# Output of a DFT surrogate for real and hypothetical materials

With ML-DFT (r2SCAN), we obtain for orthorhombic SrAuZn2Ga (space group Imm2, #44) a bulk modulus of 65 GPa.